# Predictions of a model fitted to DFT for real and hypothetical materials (not first-principles results)

monoclinic Bi2La6In [P2, No. 3] by ML-r2SCAN+rVV10 → estimated band gap 0.0 eV
rhombohedral Al8Ca3Au [R3m, No. 160] by ML-r²SCAN → estimated band gap 0.0 eV
orthorhombic ZnAgCaLa [Amm2, No. 38] by ML-r²SCAN → estimated band gap 0.0 eV
tetragonal AlMg4Sr5 [P4/mmm, No. 123] by ML-r²SCAN → estimated band gap 0.0 eV
cubic Bi2Cu2V2UP2 [F-43m, No. 216] by ML-r2SCAN+rVV10 → estimated band gap 0.0 eV
monoclinic TaHfN [C2/m, No. 12] by ML-r²SCAN → estimated band gap 0.0 eV
orthorhombic BiLaN [Pnma, No. 62] by ML-r²SCAN → estimated band gap 0.0 eV
tetragonal Al4GeSb4 [I4/m, No. 87] by ML-r2SCAN+rVV10 → estimated band gap 0.0 eV